Compound  Space group  Case  Theory  Remark  Result
amorphous Ge30Sb10Se49As11  -  -  an ML model of a learned potential  -  mass density ρ_m 4.65 g cm⁻³
YBS3O12  C2/c, no. 15  Be(B)  ML-r2SCAN with HSE06 band edges  further charges may be stable  acceptor level (-/0) above E_v 1.87 eV
β-AlIn0.25Ga0.75O3/β-(Al0.75In0.25)2O3, coherently strained to (010)-oriented β-In0.25Ga1.75O3  -  -  an ML model of a dielectric-dependent hybrid with spin–orbit coupling  this method failed a lab check  conduction-band edge of the second layer above that of the first layer 0.22 eV
TiO2(CO2)  R-3m, no. 166  -  ML-r2SCAN+rVV10  -  electron effective mass 2.21 m_e
Ca6TiMn3Nb4O21  C2/m, no. 12  -  ML-r2SCAN+U+rVV10  without LO-TO splitting  ω_max(Γ) 825 cm⁻¹
YF3(001) with a Ga(010) overlayer  -  -  ML-r2SCAN+rVV10 with HSE06 band edges  -  φ_Bn 4.17 eV
Cs2MnO4  I4_1/amd, no. 141  -  ML-r²SCAN  without LO-TO splitting  ω_max(Γ) 892 cm⁻¹
NiPt2InSb2  P63/mmc  -  ML-r²SCAN  -  E_form -0.44 eV/atom
CdSiSb2  I-42d  (001) surface, from the bulk band edges  ML-HSE  -  ionisation energy 4.88 eV
amorphous Si55Al45 oxynitride with 39% N  -  -  an ML model of a learned potential  -  mass density ρ_m 2.80 g cm⁻³
amorphous Y0.82Sr0.18O1.41  -  -  ML-r²SCAN  a learned potential made the glass  static relative permittivity 16.9
Cu3Zn(P2O7)2  P1, no. 1  -  ML-HSE  -  ε_∞ 3.01
Li2SnV3O8  Cc, no. 9  -  ML-r²SCAN  without LO-TO splitting  ω_max(Γ) 706 cm⁻¹
MgRh2S4  Fd-3m, no. 227  -  ML-r²SCAN  -  hole effective mass 2.69 m_e
Pb7Nd3B8  P-3m1, no. 164  -  ML-r²SCAN  4f levels left out  estimated E_gap 0.00 eV
Y2Pd2O5  P4_2/m, no. 84  Y(Pd)  ML-HSE  further charges may be stable  donor level (0/+) above E_v 2.23 eV
F-43m AlSb(110) covered by Pnma Pt3Ge2(100)  -  -  ML-r2SCAN+rVV10  this method failed a lab check  separation work 2.05 J/m2
InGaAs (In content 31.25%)/HgMgS (Hg content 12.5%), coherently strained to (001)-oriented InP  -  -  ML-HSE06 with spin–orbit coupling  this method failed a lab check  valence-band edge of the first layer above that of the second layer 1.88 eV
AgPd8Se15  R3, no. 146  -  ML-r2SCAN+rVV10  -  Drude plasma frequency 2.34 eV
La3Hf  I4/mmm, no. 139  (001) facet  ML-r2SCAN+rVV10  -  electron work function 2.88 eV
Ba2MnO3  P2_1, no. 4  -  ML-HSE  -  ε_∞ 3.93
ZrNi2Si2 contact to ZnS(001)  -  -  ML-r²SCAN  -  interfacial energy 0.70 J/m2
crystalline V3Pd on amorphous Al2O3  -  -  ML-r²SCAN  a learned potential made the glass  unrelaxed W_sep 3.07 J/m2
Zn3Al2S6  Cm, no. 8  at 300 K  ML-r2SCAN+rVV10  -  k_L (no isotope scattering) 11.2 W m⁻¹ K⁻¹
Amm2 BaTiO3(010) on F-43m YNiSb(110)  -  -  ML-r2SCAN+rVV10 with HSE06 band edges  -  valence-band edge of the film above that of the substrate -3.47 eV
Ba2SrNb4TeO8  R3, no. 146  -  ML-r²SCAN  -  electron effective mass 1.68 m_e
amorphous Si0.84B0.16O1.92  -  -  ML-r²SCAN  a learned potential made the glass  static relative permittivity 3.69
TaIr  Fd-3m, no. 227  tantalum vacancy hopping, path: the easiest  ML-r2SCAN on a learned potential's paths  -  barrier height for migration 1.60 eV
InCuSb12Pt5Rh  C2/m, no. 12  antimony vacancy hopping, path: the easiest  ML-r2SCAN+rVV10 on a learned potential's paths  -  barrier height for migration 1.34 eV
amorphous Si41Mo38Sc21 oxide  -  -  ML-HSE  a learned potential made the glass  estimated gap with tail states 4.28 eV
SrLa2NiS2  Cmcm, no. 63  -  ML-r2SCAN+rVV10  -  K_0 63 GPa
HfZr2Sc3As3P2C  P4/mmm  -  ML-r²SCAN  -  modulus of rigidity (G) 81 GPa